Machine-learning estimates, not calculations

CsCl-type HoHg(111) on monoclinic ZnSiO3(100) | surrogate r2SCAN+rVV10 (remark: this method failed a lab check: work of separation) | work of separation per unit area: 2.88 J m-2
cubic CoAl(100) on cubic InP(100) | surrogate r2SCAN+rVV10 (remark: this method failed a lab check: work of separation) | work of separation per unit area: 4.24 J m-2
cubic NiMnSb(110) on tetragonal CuGaS2(110) | surrogate r2SCAN+rVV10 (remark: this method failed a lab check: work of separation) | work of separation per unit area: 1.12 J m-2
D88 Ti5Si3(10-11) on orthorhombic PtGe(101) | surrogate r2SCAN+rVV10 | work of separation per unit area: 3.73 J m-2
Fm-3m Li3Sb(110) on P-3m1 Pr2O2Se(01-11) | surrogate r2SCAN+rVV10 | work of separation per unit area: 0.74 J m-2
Fm-3m Co(111) on Pa-3 PdSb2(111) | surrogate r2SCAN+rVV10 | work of separation per unit area: 2.5 J m-2
tetragonal PbTiO3(210) on orthorhombic BaZnF4(010) | surrogate r2SCAN+rVV10 | work of separation per unit area: 0.9 J m-2
cubic TaN(100) on rutile RuO2(100) | surrogate r2SCAN+rVV10 | work of separation per unit area: 3.96 J m-2
CsCl-type NdZn(100) on cubic Fe(100) | surrogate r2SCAN+rVV10 | work of separation per unit area: 3.09 J m-2
rhombohedral RbYS2(0001) on trigonal Ge2As2Te5(0001) | surrogate r2SCAN+rVV10 | work of separation per unit area: 0.26 J m-2
α-Al(110) on rhombohedral KDyS2(10-14) | surrogate r2SCAN+rVV10 (remark: this method failed a lab check: work of separation) | work of separation per unit area: 0.83 J m-2
cubic YB12(100) on cubic FeS2(100) | surrogate r2SCAN+rVV10 (remark: this method failed a lab check: work of separation) | work of separation per unit area: 1.86 J m-2
cubic ZrC(100) on tetragonal BaO2(001) | surrogate r2SCAN+rVV10 (remark: this method failed a lab check: work of separation) | work of separation per unit area: 1.02 J m-2
Ce(001) on Sc-ended ScB2(11−21) (aluminium diboride structure) | surrogate r2SCAN+rVV10 (remark: this method has passed no lab check, and failed one on pairs that react) | interface separation energy: 2.17 J m-2
Fd-3m LaPt2(111) on P6222 NbGe2(0001) | surrogate r2SCAN+rVV10 | work of separation per unit area: 2.83 J m-2
orthorhombic GeSe(100) on hexagonal BaNiO3(11-20) | surrogate r2SCAN+rVV10 | work of separation per unit area: 0.75 J m-2
cubic Mg2Ge(110) on cubic BaF2(110) | surrogate r2SCAN+rVV10 | work of separation per unit area: 1.07 J m-2
Mg(0001)/MnP-structured PtSi(011) | surrogate r2SCAN+rVV10 (remark: this method has passed no lab check, and failed one on pairs that react) | interface separation energy: 1.97 J m-2
Os(0001)/rutile-structured MgF2(101) | surrogate r2SCAN+rVV10 (remark: this method failed a lab check: a work of adhesion's change between two substrates) | interface separation energy: 0.71 J m-2
cubic BeS(111)B on rhombohedral RbYS2(0001) | surrogate r2SCAN+rVV10 | work of separation per unit area: 0.28 J m-2
cubic Ag2O(100) on tetragonal Ba2ZrO4(001) | surrogate r2SCAN+rVV10 | work of separation per unit area: 1.34 J m-2
hexagonal NiAs(10-10) on tetragonal RuIn3(101) | surrogate r2SCAN+rVV10 (remark: this method failed a lab check: work of separation) | work of separation per unit area: 1.92 J m-2
hexagonal WN(0001) on α-SnWO4(010) | surrogate r2SCAN+rVV10 (remark: this method failed a lab check: work of separation) | work of separation per unit area: 1.45 J m-2
monoclinic NbSe3(001) on cubic TiN(100) | surrogate r2SCAN+rVV10 | work of separation per unit area: 0.96 J m-2